1. OSeY in C2/m: ML-r2SCAN r2SCAN Eg w/o SOC 1.3 eV
2. BrH7O3S6 in R-3: ML-r2SCAN r2SCAN Eg w/o SOC 3.1 eV
3. F2Lu2O5Sr3 in I4/mmm: ML-r2SCAN r2SCAN Eg w/o SOC 3.7 eV
4. GeO6Pb2Ru in P4mm: ML-r2SCAN r2SCAN Eg w/o SOC 0.4 eV
5. Na2HgGeSe4 in I-42m: ML-r2SCAN r2SCAN Eg w/o SOC 1.2 eV
6. CrCsO4Rb in P21/m: ML-r2SCAN r2SCAN Eg w/o SOC 3.5 eV
7. ScRhTe in F-43m: ML-r2SCAN r2SCAN Eg w/o SOC 0.7 eV
8. GeS in R3m: ML-r2SCAN r2SCAN Eg w/o SOC 0.6 eV
9. K6O23Ta2U5 in P21/c: ML-r2SCAN r2SCAN Eg w/o SOC 2.0 eV
10. C3H5KN2O5 in Pnnm: ML-r2SCAN r2SCAN Eg w/o SOC 3.7 eV
11. LaNa2O5P in Pna21: ML-r2SCAN r2SCAN Eg w/o SOC 4.7 eV
12. Cl14CsDy3Pb2 in P312: ML-r2SCAN (remark: 4f levels left out) r2SCAN Eg w/o SOC 4.6 eV
13. ordered Cs1.5Na0.5CeS3 in C2/m: ML-r2SCAN r2SCAN Eg w/o SOC 1.5 eV
14. Cs2I12Li3TcY in P-1: ML-r2SCAN r2SCAN Eg w/o SOC 1.1 eV
15. NaLiBe2F6 in C2/c: ML-r2SCAN r2SCAN Eg w/o SOC 8.3 eV
16. Ag2Ga3InS8Sr in P-1: ML-r2SCAN r2SCAN Eg w/o SOC 1.6 eV
17. BaLuHO2 in P212121: ML-r2SCAN r2SCAN Eg w/o SOC 4.1 eV
18. AgBr8Cs4Tl3 in R-3m: ML-r2SCAN r2SCAN Eg w/o SOC 3.4 eV
19. C8H16N2O6Te in C2/c: ML-r2SCAN r2SCAN Eg w/o SOC 4.0 eV
20. ordered Ta0.6Nb0.4BiPbO5 in P21/c: ML-r2SCAN r2SCAN Eg w/o SOC 2.1 eV
21. LuScS2Br2 in Pmm2: ML-r2SCAN r2SCAN Eg w/o SOC 2.5 eV
22. BaMg2P2 in Fddd: ML-r2SCAN r2SCAN Eg w/o SOC 1.3 eV
23. Sr6Ca18As4P9N3 in Cmmm: ML-r2SCAN r2SCAN Eg w/o SOC 1.2 eV
24. HfFSBr in R3m: ML-r2SCAN r2SCAN Eg w/o SOC 2.7 eV
25. Cd3(AsO4)2 in P21/c: ML-r2SCAN r2SCAN Eg w/o SOC 2.4 eV
26. LaO18Sc3Y8 in P21: ML-r2SCAN r2SCAN Eg w/o SOC 4.6 eV
27. Ba2GaInS5 in P1: ML-r2SCAN r2SCAN Eg w/o SOC 2.4 eV
28. C14Na20Se5 in P21: ML-r2SCAN r2SCAN Eg w/o SOC 1.7 eV
29. Dy2O6Ra in P-31m: ML-r2SCAN (remark: 4f levels left out) r2SCAN Eg w/o SOC 3.6 eV
30. CsNa2NbSe4 in I-42m: ML-r2SCAN r2SCAN Eg w/o SOC 2.0 eV
31. GeO25Sr7Te7W in P21/c: ML-r2SCAN r2SCAN Eg w/o SOC 3.1 eV
32. Ca3Cl2O5W in Pnma: ML-r2SCAN r2SCAN Eg w/o SOC 4.1 eV